Estimated by a model fitted to DFT

[ML-r²SCAN] 4H-silicon carbide, Cl–vacancy pair moving on the Si sublattice, q = +1: migration barrier = 5.47 eV
[surrogate HSE] alpha-alumina (R-3c, no. 167), defect pair of a Si-for-Al substitution and a Li-for-Al substitution (remark: shallow levels aren't counted): (+/0) CTL above the VBM = 0.88 eV
[ML-estimated HSE] hafnium oxide (Pca21, no. 29), defect pair of an I-for-O substitution and an As-for-Hf substitution (remark: shallow levels aren't counted): (2+/0) CTL above the VBM = 3.23 eV
[ML-estimated HSE] α-quartz SiO2 (P3221), Li on Si's site next to S on O's site (remark: shallow levels aren't counted): (+/0) CTL above the VBM = 2.75 eV
[ML-HSE] silicon, defect pair of the Mn interstitial and Ge on a lattice site: E_bind (neutral defects, energy cost of separating the pair) = 0.02 eV